Machine-learned estimates follow: all values approximate what the named method would give, and none is a calculation or measurement. Some random noise has been added.

Note that the ML-predicted HSE06 binding energy of the complex (positive if bound) for neutral pair from neutral constituents for Cr in an interstitial position paired with a Sb atom occupying an O lattice site (Cr_i–Sb_O) in rutile TiO2 is 0.81 eV.
Based on ML-predicted r2SCAN, the interface segregation energy (referenced to the dopant inside the semiconductor, negative if the best interface site attracts it) for CoSi (FeSi type) on Si(111) with magnesium on a host lattice site at the interface (remark: an idealized interface) is estimated at -2.94 eV.
With the ML-predicted r2SCAN functional, the segregation energy (final minus initial energy as the dopant leaves the semiconductor interior for the best interface site) for aluminum at an interstitial site placed at the Gd3Si5-on-Ge(001) interface (remark: an idealized interface) works out to -3.26 eV.
The ML-predicted r2SCAN value of the interfacial segregation energy for one fluorine atom in an interstitial position at an interface site in the Sb/Ge(110) stack (remark: an idealized interface) is about -1.0 eV.
The ML-predicted HSE06 value of the binding energy (positive if they attract) (between neutral defects) for B on the Ge site complexed with interstitial Cr in zinc-blende GeSi (F4̄3m, #216, ordered alloy phase) is about 1.1 eV.
Estimated dopant segregation energy (positive if the dopant prefers the semiconductor interior to every interface site) for an interface between VIr3 and SiGe(110) containing the Zr_i defect (remark: an idealized interface) (ML-predicted r2SCAN): -2.2 eV.
According to ML-predicted HSE06, the binding energy of the complex (isolated defects minus complex) for neutral defects for a complex of a sodium interstitial and aluminum on a lattice site (Na_i–Al_Si) in diamond cubic silicon (Fd-3m, #227) equals 2.0 eV.
The table lists the ML-predicted HSE06 binding energy (positive if they attract) (between neutral defects) for Ag on Ge's site next to Zn on Ge's site in diamond-cubic Ge (Fd-3m) as about 0.7 eV.
[ML-predicted HSE06] The interstitial trapping energy (energy before capture minus energy after, neutral charge states throughout) for a complex of one vacancy and one S on adjoining lattice sites in Si-I after capturing a single boron interstitial is about 5.55 eV.
